Learned estimates of DFT results for real and hypothetical materials.

We ran ML-r2SCAN on K6UTiMo4O20 [R3] and found that its formation enthalpy is -2.51 eV per atom.
We ran ML-r2SCAN on Ca6Hf8In12Ag3 [P-3m1] and found that its formation enthalpy is -0.33 eV per atom.